Within ML-r²SCAN, the (210) ScPd2Sb surface [Pnma] is found to have a work function of 4.23 eV.

Rb2SrPuO5 [Immm] was studied in ML-r²SCAN, where its electron effective mass equals 7.3 m_e.

Within ML-r2SCAN+rVV10, Si3H2Cl3N3 [P21/c] is found to have a hole mass of 5.0 m_e.

Within ML-r2SCAN+rVV10, a-Hf0.74Al0.26O1.87 (remark: a learned potential made the glass) is found to have a formation energy of -3.62 eV/atom.

Fe at infinite dilution in Ir [Fm-3m] was studied in ML-r²SCAN, where its heat of solution from its element equals -0.38 eV.

Within ML-r²SCAN, a crystalline YScN2 electrode on a-ZrO2 (remark: a learned potential made the glass; this method failed a lab check) is found to have an effective work function of 3.83 eV.

Within ML-r2SCAN+rVV10, CuC10Se4H4S4Cl2 [P-1] (remark: without LO-TO splitting) is found to have a highest zone-center phonon of 2644 cm-1.

Within ML-r²SCAN, a dilute In solute in Ag [Fm-3m] is found to have a heat of solution from its element of -0.28 eV.

Within ML-r2SCAN with HSE06 band edges, the MoIr/ZnO (10-10) interface (remark: this method failed a lab check) is found to have an electron barrier of 0.04 eV.

Within ML-r2SCAN+rVV10, the (102) SrAuGa6 surface [P4/mmm] is found to have a work function of 4.10 eV.

Within ML-r²SCAN, the indium–tin anti-site defect pair in SrSnIn3 [I-4m2] (charge: 0) is found to have an energy to exchange two nearby atoms of 0.08 eV.

Within ML-r²SCAN, Zr2TiSn [P4/mmm] is found to have a formation energy of -0.35 eV/atom.

Within ML-r²SCAN, Ti10AuSb5 [I422] is found to have a shear modulus of 67 GPa.

Ni3S2 [R32] was studied in ML-r²SCAN (remark: without LO-TO splitting), where its highest zone-center phonon equals 361 cm-1.

Within ML-r²SCAN, the (001) CoPtAl surface [Cmcm] is found to have a work function of 4.83 eV.

Within ML-r2SCAN+U and HSE06, MnSbBr4 [I41/amd] is found to have an electronic permittivity of 5.00.